Surrogate-model predictions

ML-r²SCAN+rVV10 predicts that the V<sub>8</sub>N(110)/HfGe<sub>2</sub>(001) interface has a W<sub>sep</sub> of 3.79 J/m².
ML-r²SCAN+rVV10 gives the Ti<sub>5</sub>Si<sub>3</sub>(0001)/LiZn(111) interface a W<sub>sep</sub> of 2.6 J/m².
ML-r²SCAN+rVV10 gives the Au(110)/RbHoS<sub>2</sub>(0001) interface (remark: this method failed a lab check: work of separation) a W<sub>sep</sub> of 0.4 J/m².
ML-r²SCAN+rVV10 predicts that Im-3m Nb(100) on R-3m KBiS2(11-20) (remark: this method failed a lab check: work of separation) has a W<sub>sep</sub> of 2.38 J/m².
ML-r²SCAN+rVV10 gives the Hf<sub>5</sub>Te<sub>4</sub>(100)/IrSi(011) interface a W<sub>sep</sub> of 1.54 J/m².
ML-r²SCAN+rVV10 gives Fm-3m Pd(110) on Fm-3m Ar(111) (remark: this method failed a lab check: work of separation) a W<sub>sep</sub> of 0.21 J/m².
ML-r²SCAN+rVV10 gives Pm-3m Ti3InN(111) on Fm-3m Ir2P(111) a W<sub>sep</sub> of 4.36 J/m².
ML-r²SCAN+rVV10 gives Fm-3m SrO(100) on C2/c LuNbO4(110) a W<sub>sep</sub> of 0.99 J/m².
ML-r²SCAN+rVV10 gives the Os(10-10)/AlGaAs<sub>2</sub>(112) [zincblende (110)] interface (remark: this method failed a lab check: work of separation) a W<sub>sep</sub> of 2.67 J/m².
ML-r²SCAN+rVV10 gives P21/c Ba3As14(010) on C2/m HgCdO2(100) a W<sub>sep</sub> of 0.54 J/m².
ML-r²SCAN+rVV10 predicts that the LaInO<sub>3</sub>(110)/MgGeP<sub>2</sub>(100) interface has a W<sub>sep</sub> of 1.73 J/m².
ML-r²SCAN+rVV10 predicts that the ScPd<sub>3</sub>(110)/Ag<sub>2</sub>SO<sub>4</sub>(011) interface (remark: this method failed a lab check: work of separation) has a W<sub>sep</sub> of 2.47 J/m².
ML-r²SCAN+rVV10 gives P42/nmc HfO2(001) on Pnma Cd2GeAs4(001) a W<sub>sep</sub> of 0.66 J/m².
ML-r²SCAN+rVV10 gives I4/mcm Hf2Ge(101) on Immm V3B4(001) a W<sub>sep</sub> of 4.21 J/m².
ML-r²SCAN+rVV10 gives the PtF<sub>4</sub>(100)/RbCl(100) interface a W<sub>sep</sub> of 0.42 J/m².
ML-r²SCAN+rVV10 gives the NbIr(100)/AlF<sub>3</sub>(10-14) interface (remark: this method failed a lab check: work of separation) a W<sub>sep</sub> of 1.32 J/m².
ML-r²SCAN+rVV10 predicts that the NbTe<sub>4</sub>(100)/PtSn(10-10) interface has a W<sub>sep</sub> of 0.7 J/m².
ML-r²SCAN+rVV10 gives Cu(111) deposited on S-terminated Ti<sub>2</sub>SC(0001) (remark: this method has passed no lab check, and failed one on pairs that react) a W<sub>sep</sub> of 1.82 J/m².
ML-r²SCAN+rVV10 predicts that the Cu<sub>2</sub>HgGeS<sub>4</sub>(001)/perovskite CaSnO<sub>3</sub>(010) interface has a W<sub>sep</sub> of 0.9 J/m².
ML-r²SCAN+rVV10 predicts that the Ta<sub>2</sub>Ni(211)/Ti<sub>2</sub>GaN(0001) interface has a W<sub>sep</sub> of 5 J/m².
ML-r²SCAN+rVV10 predicts that the AlB2-type YSi<sub>2</sub>(10-10)/Ag<sub>2</sub>SiS<sub>3</sub>(001) interface (remark: this method failed a lab check: work of separation) has a W<sub>sep</sub> of 0.64 J/m².
ML-r²SCAN+rVV10 gives I4/mcm RbN3(100) on R-3m CaCN2(11-20) a W<sub>sep</sub> of 0.55 J/m².
ML-r²SCAN+rVV10 gives the LaZn(110)/TiRe(100) interface a W<sub>sep</sub> of 3.85 J/m².
ML-r²SCAN+rVV10 gives Pb(001) deposited on TiSi(110) (remark: this method has passed no lab check, and failed one on pairs that react) a W<sub>sep</sub> of 1.18 J/m².